Values estimated by a neural network for materials that may not exist (not first-principles results)

Within ML-r²SCAN, the Si(110)–RhAs interface, with segregated Li is found to have an interfacial energy of -0.10 J m-2.